{"compound": "ZnSnAs2", "space_group": "I-42d", "system": "neutral As vacancy, As-rich", "method": "ML-r2SCAN+rVV10", "energy of formation [eV]": 2.0}
{"compound": "Y2Os3B5", "space_group": "C2", "system": "neutral Y vacancy, Y-rich", "method": "ML-r2SCAN meta-GGA", "energy of formation [eV]": 4.3}
{"compound": "orthorhombic Cs2CoVS4", "space_group": "Fddd", "system": "neutral point defect Vac_S, S-rich", "method": "ML-r2SCAN+rVV10", "energy of formation [eV]": 3.3}
{"compound": "monoclinic Y3Cu4In7", "space_group": "C2/m", "system": "neutral point defect V_In, In-rich", "method": "ML-DFT (PBEsol)", "energy of formation [eV]": 1.2}
{"compound": "tetragonal AgNi2AlSe4", "space_group": "I-42m", "system": "neutral point defect V_Se, Se-rich", "method": "ML-HSE06 hybrid DFT", "energy of formation [eV]": 2.6}
{"compound": "KPt4S8", "space_group": "R-3m", "system": "neutral Pt vacancy, Pt-rich", "method": "ML-r2SCAN meta-GGA", "energy of formation [eV]": 1.8}
{"compound": "rhombohedral ErNbN2", "space_group": "R-3m", "system": "neutral point defect V_N, N-rich", "method": "ML-r2SCAN meta-GGA", "energy of formation [eV]": 3.2}
{"compound": "tetragonal LaCuGa3", "space_group": "I4mm", "system": "neutral point defect V_La, La-rich", "method": "ML-r2SCAN meta-GGA", "energy of formation [eV]": 4.4}
{"compound": "rhombohedral Ca3MoO6", "space_group": "R-3", "system": "neutral point defect V_O, O-rich", "method": "ML-r2SCAN meta-GGA", "energy of formation [eV]": 5.2}
{"compound": "Y2Sc6AlGa2Pd3Au2", "space_group": "P1", "system": "neutral Sc vacancy, Sc-rich", "method": "ML-r2SCAN meta-GGA", "energy of formation [eV]": 2.1}
{"compound": "hexagonal Cs5NaP2", "space_group": "P6_3/mmc", "system": "neutral point defect V_Na, Na-rich", "method": "ML-r2SCAN meta-GGA", "energy of formation [eV]": 1.0}
{"compound": "tetragonal ThHfN2", "space_group": "I4_1/amd", "system": "neutral point defect V_N, N-rich", "method": "ML-r2SCAN meta-GGA", "energy of formation [eV]": 3.9}
{"compound": "orthorhombic Ti54Os17", "space_group": "Immm", "system": "neutral point defect V_Os, Os-rich", "method": "ML-r2SCAN meta-GGA", "energy of formation [eV]": 3.2}
{"compound": "CdMn7O12", "space_group": "Im-3", "system": "neutral Cd vacancy, Cd-rich", "method": "ML-r2SCAN+U", "energy of formation [eV]": 3.1}
{"compound": "orthorhombic SrTi4O9", "space_group": "Pmmn", "system": "neutral point defect V_Ti, Ti-rich", "method": "ML-r2SCAN meta-GGA", "energy of formation [eV]": 12.8}
{"compound": "monoclinic YGa3N4", "space_group": "Cm", "system": "neutral point defect V_Y, Y-rich", "method": "ML-r2SCAN meta-GGA", "energy of formation [eV]": 6.3}
{"compound": "orthorhombic BaAu3Mn2", "space_group": "Cmcm", "system": "neutral point defect V_Mn, Mn-rich", "method": "ML-r2SCAN meta-GGA", "energy of formation [eV]": 1.0}
{"compound": "triclinic TiV2Cu6SiP2O20", "space_group": "P1", "system": "neutral point defect Vac_Si, Si-rich", "method": "ML-r2SCAN meta-GGA", "energy of formation [eV]": 12.0}
{"compound": "hexagonal La3CuSnS7", "space_group": "P6_3", "system": "neutral point defect V_S, S-rich", "method": "ML-r2SCAN meta-GGA", "energy of formation [eV]": 1.7}
{"compound": "tetragonal ZrNiAg", "space_group": "P4/nmm", "system": "neutral point defect V_Ni, Ni-rich", "method": "ML-r2SCAN meta-GGA", "energy of formation [eV]": 1.5}
{"compound": "trigonal ScTe3C2S2", "space_group": "P3m1", "system": "neutral point defect V_Sc, Sc-rich", "method": "ML-r2SCAN meta-GGA", "energy of formation [eV]": 6.1}
{"compound": "tetragonal AgBiCr2O8", "space_group": "I-4", "system": "neutral point defect V_Cr, Cr-rich", "method": "ML-r2SCAN meta-GGA", "energy of formation [eV]": 9.2}
{"compound": "triclinic In5SnSb3Te", "space_group": "P1", "system": "neutral point defect V_In, In-rich", "method": "ML-r2SCAN+rVV10", "energy of formation [eV]": 1.9}
{"compound": "cubic ZnS (zinc monosulfide)", "space_group": "F-43m", "system": "neutral point defect V_S, S-rich", "method": "ML-r2SCAN+rVV10", "energy of formation [eV]": 4.1}